Compound & Functional & Work of separation without relaxation [J/m2] \\
\hline
1L-PtSe$_{2}$ supported on Sn(100) & ML-r²SCAN+rVV10 & 0.5 \\
1L-SnO supported on AuAl$_{2}$(111) & ML-r²SCAN+rVV10 & 0.8 \\
1L-BiOI supported on NbC(100) & ML-r²SCAN+rVV10 & 0.5 \\
1L-GeS supported on ZrSiTe & ML-r²SCAN+rVV10 & 0.3 \\
1L-PdSe$_{2}$ supported on NbS$_{2}$ & ML-r²SCAN+rVV10 & 0.3 \\
monolayer SnSe2 on Nb2CS2 & ML-r²SCAN+rVV10 & 0.3 \\
1L-WSi$_{2}$N$_{4}$ supported on Zn(10$\bar{1}$0) & ML-r²SCAN+rVV10 & 0.3 \\
1L-GaTe supported on Ti(10$\bar{1}$0) & ML-r²SCAN+rVV10 & 4.4 \\